ML estimates for real and hypothetical materials (not calculations):

formula, symmetry, method, result
Ir8Si, "I4/mmm, no. 139", ML-r²SCAN, largest intraband plasma frequency 5.65 eV
Hf2Ni2As4N, "I4/mmm, no. 139", ML-r²SCAN, V/N 15.9 Å^3/atom
BaAs2SF16, "C2, no. 5", ML-r2SCAN+rVV10 and r2SCAN, maximum longitudinal piezoelectric coefficient e33* 0.20 C m⁻²
Ag3Ge5P6, "I-43m, no. 217", ML-r²SCAN, cohesive energy (E_coh) 3.51 eV atom⁻¹